Predictions of a model fitted to DFT for real and hypothetical materials (not simulated directly)

crystal  symmetry  method  result
Ca2 Ga3 Mg2 Rh1 Sr1  Cmmm, no. 65  ML-r²SCAN  DOS at E_F 0.55 per eV per atom
Ba1 Cu5 Ga2 Pd1  P-3m1, no. 164  ML-r²SCAN  K/μ 3.2
Co2 Si1 Te5  P21/c, no. 14  ML-r²SCAN+rVV10  DOS at E_F 0.23 per eV per atom
Al1 Au1 Pt2  P4/mmm, no. 123  ML-r²SCAN  width of the photon-energy range with hyperbolic dispersion 0.00 eV
yttrium orthotantalate  I41/amd, no. 141  ML-r²SCAN shifted to the HSE06 gap  absorption threshold for vertical transitions at α = 10 μm⁻¹ 6.7 eV
Ag1 Sb4  P21/c, no. 14  ML-r²SCAN+rVV10  luminous transmittance of a 10 nm thick film 21 %
Bi1 Br6 K1 Na2  R3, no. 146  ML-HSE  predicted band gap in the presence of spin-orbit coupling 3.5 eV
Al1 Cr3 Se8 Zn2  R-3m, no. 166  ML-r²SCAN and PBEsol+U  wavenumber of the highest-lying longitudinal polar phonon 322 cm^-1